Machine-learning estimates, not calculations

crystal & space group & case & method & result \\
\hline
silicon & - & complex of As in place of one Si atom and a Cr interstitial & ML-predicted HSE06 & binding energy of the +1 complex 0.11 eV \\
HfZrO4 & Pc & substitutional Ga on the Hf site as a nearest neighbour of I on the O sublattice, an ordered alloy & ML-predicted HSE06 & binding energy (positive if they attract) (Ga_Hf(+1) + I_O(+5) + h⁺ → Ga_Hf–I_O(+7)) 2.55 eV \\
zinc-blende CdTe & - & vacancy on the Cd site next to a Be_i interstitial & ML-predicted HSE06 & Fermi-level-dependent binding energy at the conduction band's bottom 1.85 eV \\
4H-SiC & - & Cl-on-C substitution in the first coordination shell of the Lu-on-C substitution & estimated HSE06 & energy gain upon Cl_C(+1) + Lu_C(-1) → Cl_C–Lu_C(0) 1.09 eV \\
θ-Al2O3 & C2/m & complex of C in place of one O atom and a C_i interstitial & ML-predicted HSE06 & pair binding energy (C_O(+3) + C_i(+1) → C_O–C_i(+4)) 1.54 eV \\
wurtzite AlN & - & Sn substituting for Al directly beside Zn at a site normally held by Al & ML-estimated HSE06 & binding energy for Sn_Al(+1) + Zn_Al(-1) → Sn_Al–Zn_Al(0) 0.59 eV \\
zinc-blende InP & F-43m & Sc_In-Ta_In pair & estimated HSE06 & fixed-charge binding energy (q = 0) 0.04 eV \\
β-Ga2O3 & C2/m & Lu_Ga-V_Ga complex & surrogate HSE06 & binding energy of the pair in charge state +1 0.01 eV \\
α-quartz SiO2 & - & K_i-Li_i pair & ML-estimated HSE06 & binding energy (positive if they attract) (between neutral defects) 3.83 eV \\
wurtzite ZnO & - & 1NN complex of a single Te atom replacing O with one Li atom in an interstitial position & ML-predicted HSE06 & binding energy (Fermi level at the conduction band's bottom) 0.27 eV \\
bulk hexagonal BN & - & one Ga atom in place of a host B atom immediately neighbouring the Ta-on-B substitution & surrogate HSE06 & complex binding energy, Ga_B(-1) + Ta_B(-1) → Ga_B–Ta_B(-2) 1.2 eV \\
polar orthorhombic HfO2 & - & B on Hf's site next to a vacancy of O & ML-predicted HSE06 & binding energy (positive if they attract) (B_Hf(-2) + v_O(-2) → B_Hf–v_O(-4)) 0.73 eV \\
β-Si3N4 & - & nearest-neighbor pair of an extra, interstitial Be atom and a vacancy on the N site & ML-predicted HSE06 & fixed-charge binding energy for v_N(-1) + Be_i(+2) → v_N–Be_i(+1) 3.72 eV \\
zinc-blende GaSb & - & complex of substitutional F on the Sb sublattice and a F_i interstitial & ML-estimated HSE06 & neutral binding energy 1.55 eV \\
wurtzite GaN & - & nearest-neighbour pair of Be at a site normally held by Ga and one Mo atom in place of a host Ga atom & ML-HSE06 & binding energy (positive if they attract) (between neutral defects) 2.68 eV \\
zinc-blende SiGe & - & complex of substitutional Sc on the Ge sublattice and Zn in place of one Ge atom, an ordered alloy & estimated HSE06 & binding energy associated with Sc_Ge(-1) + Zn_Ge(-2) + 2 h⁺ → Sc_Ge–Zn_Ge(-1) 0.1 eV \\